Estimated by a model fitted to DFT

1. cubic SrF2(110) covered by cubic SrTl(111): ML-r²SCAN+rVV10 (remark: this method failed a lab check: work of separation) work of separation (WoS) 0.62 J m-2
2. pyrite-type PtAs2(110) covered by cubic YZn(110): ML-r²SCAN+rVV10 (remark: this method failed a lab check: work of separation) work of separation (WoS) 2.94 J m-2
3. rock-salt KH(100) covered by hexagonal Nb2GaC(0001): ML-r²SCAN+rVV10 (remark: this method failed a lab check: work of separation) work of separation (WoS) 0.83 J m-2
4. monoclinic Pt3Si(11-1) covered by cubic MgAg(100): ML-r²SCAN+rVV10 work of separation (WoS) 3.02 J m-2